Output of a DFT surrogate.

Calculations on the LuAgTe2(10-10) surface (P3m1) with ML-r²SCAN+rVV10 yield an E_surf of 0.46 J/m^2.
Calculations on H on O's site in Bi3TaO7 (P-1) with ML-hybrid DFT (HSE06) (remark: further charges may be stable) yield a donor level (+1/0) above E_v of 3.08 eV.
Calculations on CsRb5BaSi8O20 (P1) with ML-hybrid DFT (HSE06) yield a predicted E_gap of 5.85 eV.
With ML-DFT (r2SCAN), we obtain for KInMo2O8 (Pnma) an electron effective mass m* of 5.2 mₑ.
With ML-r²SCAN+rVV10 with HSE06 band edges, we obtain for CaSO4(100) [Cmcm] on Cu2ZnGeS4(001) [I-42m] an E_v(CaSO4) - E_v(Cu2ZnGeS4) of -4.12 eV.
Calculations on Sb(0001)/ML GaTe with ML-r²SCAN+rVV10 yield a work per unit area to rigidly separate the interface of 0.21 J/m^2.
With ML-r²SCAN with HSE06 band edges, we obtain for the NbCo2Ga–Si(001) interface, with F segregation (remark: this method failed a lab check) an E_c − E_F at the interface of 0.49 eV.
With ML-r²SCAN+rVV10, we obtain for the Y(0001)/scheelite-structured CaMoO4(001) interface (remark: this method failed a lab check) a work of separation of 2.77 J/m^2.